Approximate values from a learned model for possibly hypothetical materials:

formula & space group & theory & shear modulus G [GPa] \\
\hline
Hf$_{15}$TiO$_{32}$ & Im-3m & ML-r2SCAN & 114 \\